Estimated by a model fitted to DFT

crystal  space group  case  method  remark  result
HfO2  Pca21  S occupying one O site and interstitial C on neighbouring sites  surrogate HSE06  shallow levels aren't counted  energy of the +6/+4 transition above the valence band top 1.21 eV
HfSiO4  I41/amd  interstitial Ar atoms in the 0 charge state, zircon-type  estimated HSE06  -  kinetic barrier to long-range diffusion 0.16 eV
diamond cubic Si  Fd-3m  complex of an Ag_Si substitution and Pt replacing a Si atom  ML-HSE06  -  binding energy with pair and constituents neutral 1.54 eV
bulk 2H-WS2  -  Na at a site normally held by W and Ge occupying one W site side by side  surrogate HSE06  -  reaction energy gain for Ge_W(0) + Na_W(-1) + h⁺ → Ge_W–Na_W(0) 0.83 eV